* TlVP2Se7 [C2, #5]: ML-r²SCAN+rVV10 and HSE06 static dielectric constant 15.9
* InP1−xSbx (x = 0.0625)/GaAs1−xSbx (x = 0.9375) heterojunction grown on InP(001): ML-HSE06 + SOC (remark: this method failed a lab check) CBM of the second layer relative to the first layer 0.57 eV